At the ML-r2SCAN meta-GGA level, (Ti,Gd)O$_{x}$-inserted amorphous SiO$_{2}$/HfO$_{2}$ (inserted cations: 75% Ti, 25% Gd) (remark: a learned potential made the glass; this method failed a lab check; the HfO2 is largely crystalline) shows a threshold shift of -0.14 V.
At the ML-r2SCAN meta-GGA level, (Pa,Ga)O$_{x}$-inserted amorphous SiO$_{2}$/HfO$_{2}$ (inserted cations: 75% Pa, 25% Ga) (remark: a learned potential made the glass; this method failed a lab check; the HfO2 is largely crystalline) shows a threshold shift of -0.13 V.
According to ML-r2SCAN meta-GGA, (Dy,Ti)O$_{x}$-inserted amorphous SiO$_{2}$/HfO$_{2}$ (inserted cations: 50% Dy, 50% Ti) (remark: a learned potential made the glass; this method failed a lab check; the HfO2 is largely crystalline) has a threshold shift of -0.19 V.
According to ML-r2SCAN meta-GGA, a-SiO$_{2}$/(Ga,In)O$_{x}$/a-HfO$_{2}$ (interlayer with Ga:In = 50:50 and 3.6×10¹⁴ cations cm⁻²) (remark: a learned potential made the glass; this method failed a lab check; the HfO2 is largely crystalline) has a threshold shift of -0.04 V.
At the ML-r2SCAN meta-GGA level, a-SiO$_{2}$/(Ba,In)O$_{x}$/a-HfO$_{2}$ (interlayer with Ba:In = 50:50 and 10.9×10¹⁴ cations cm⁻²) (remark: a learned potential made the glass; this method failed a lab check; the HfO2 is largely crystalline) shows a threshold shift of -0.91 V.
At the ML-r2SCAN meta-GGA level, (La,W)O$_{x}$-inserted amorphous SiO$_{2}$/HfO$_{2}$ (inserted cations: 75% La, 25% W) (remark: a learned potential made the glass; this method failed a lab check; the HfO2 is largely crystalline) shows a threshold shift of -0.50 V.
At the ML-r2SCAN meta-GGA level, (Ce,Ga)O$_{x}$-inserted amorphous SiO$_{2}$/HfO$_{2}$ (inserted cations: 75% Ce, 25% Ga) (remark: a learned potential made the glass; this method failed a lab check; the HfO2 is largely crystalline) shows a threshold shift of -0.41 V.
At the ML-r2SCAN meta-GGA level, (Bi,Li)O$_{x}$-inserted amorphous SiO$_{2}$/HfO$_{2}$ (inserted cations: 75% Bi, 25% Li) (remark: a learned potential made the glass; this method failed a lab check; the HfO2 is largely crystalline) shows a threshold shift of -0.87 V.
According to ML-r2SCAN meta-GGA, (Na,Te)O$_{x}$-inserted amorphous SiO$_{2}$/HfO$_{2}$ (inserted cations: 75% Na, 25% Te) (remark: a learned potential made the glass; this method failed a lab check; the HfO2 is largely crystalline) has a threshold shift of -1.37 V.
According to ML-r2SCAN meta-GGA, (Ti,W)O$_{x}$-inserted amorphous SiO$_{2}$/HfO$_{2}$ (inserted cations: 75% Ti, 25% W) (remark: a learned potential made the glass; this method failed a lab check; the HfO2 is largely crystalline) has a threshold shift of -0.15 V.
At the ML-r2SCAN meta-GGA level, (Ca,Mo)O$_{x}$-inserted amorphous SiO$_{2}$/HfO$_{2}$ (inserted cations: 75% Ca, 25% Mo) (remark: a learned potential made the glass; this method failed a lab check; the HfO2 is largely crystalline) shows a threshold shift of -0.67 V.
According to ML-r2SCAN meta-GGA, a-SiO$_{2}$/(Lu,Sc)O$_{x}$/a-HfO$_{2}$ (interlayer with Lu:Sc = 50:50 and 10.9×10¹⁴ cations cm⁻²) (remark: a learned potential made the glass; this method failed a lab check; the HfO2 is largely crystalline) has a threshold shift of -0.19 V.
At the ML-r2SCAN meta-GGA level, (Ce,Gd)O$_{x}$-inserted amorphous SiO$_{2}$/HfO$_{2}$ (inserted cations: 75% Ce, 25% Gd) (remark: a learned potential made the glass; this method failed a lab check; the HfO2 is largely crystalline) shows a threshold shift of -0.48 V.
According to ML-r2SCAN meta-GGA, (Li,V)O$_{x}$-inserted amorphous SiO$_{2}$/HfO$_{2}$ (inserted cations: 75% Li, 25% V) (remark: a learned potential made the glass; this method failed a lab check; the HfO2 is largely crystalline) has a threshold shift of -0.83 V.
According to ML-r2SCAN meta-GGA, (Pb,Ti)O$_{x}$-inserted amorphous SiO$_{2}$/HfO$_{2}$ (inserted cations: 50% Pb, 50% Ti) (remark: a learned potential made the glass; this method failed a lab check; the HfO2 is largely crystalline) has a threshold shift of -0.49 V.
At the ML-r2SCAN meta-GGA level, (Mg,W)O$_{x}$-inserted amorphous SiO$_{2}$/HfO$_{2}$ (inserted cations: 50% Mg, 50% W) (remark: a learned potential made the glass; this method failed a lab check; the HfO2 is largely crystalline) shows a threshold shift of -0.20 V.
At the ML-r2SCAN meta-GGA level, (Tm,Dy)O$_{x}$-inserted amorphous SiO$_{2}$/HfO$_{2}$ (inserted cations: 75% Tm, 25% Dy) (remark: a learned potential made the glass; this method failed a lab check; the HfO2 is largely crystalline) shows a threshold shift of -0.28 V.
At the ML-r2SCAN meta-GGA level, (Pm,Sc)O$_{x}$-inserted amorphous SiO$_{2}$/HfO$_{2}$ (inserted cations: 75% Pm, 25% Sc) (remark: a learned potential made the glass; this method failed a lab check; the HfO2 is largely crystalline) shows a threshold shift of -0.47 V.
At the ML-r2SCAN meta-GGA level, (Ba,Be)O$_{x}$-inserted amorphous SiO$_{2}$/HfO$_{2}$ (inserted cations: 75% Ba, 25% Be) (remark: a learned potential made the glass; this method failed a lab check; the HfO2 is largely crystalline) shows a threshold shift of -1.16 V.
At the ML-r2SCAN meta-GGA level, (Sr,Sc)O$_{x}$-inserted amorphous SiO$_{2}$/HfO$_{2}$ (inserted cations: 75% Sr, 25% Sc) (remark: a learned potential made the glass; this method failed a lab check; the HfO2 is largely crystalline) shows a threshold shift of -0.96 V.
According to ML-r2SCAN meta-GGA, (B,Mg)O$_{x}$-inserted amorphous SiO$_{2}$/HfO$_{2}$ (inserted cations: 50% B, 50% Mg) (remark: a learned potential made the glass; this method failed a lab check; the HfO2 is largely crystalline) has a threshold shift of -0.28 V.
At the ML-r2SCAN meta-GGA level, (Ra,Be)O$_{x}$-inserted amorphous SiO$_{2}$/HfO$_{2}$ (inserted cations: 75% Ra, 25% Be) (remark: a learned potential made the glass; this method failed a lab check; the HfO2 is largely crystalline) shows a threshold shift of -0.97 V.
At the ML-r2SCAN meta-GGA level, amorphous SiO2/HfO2 with an oxide layer of 75% Y and 25% Lu (remark: a learned potential made the glass; this method failed a lab check; the HfO2 is largely crystalline) shows a threshold shift of -0.35 V.
At the ML-r2SCAN meta-GGA level, (Nb,Nd)O$_{x}$-inserted amorphous SiO$_{2}$/HfO$_{2}$ (inserted cations: 75% Nb, 25% Nd) (remark: a learned potential made the glass; this method failed a lab check; the HfO2 is largely crystalline) shows a threshold shift of -0.24 V.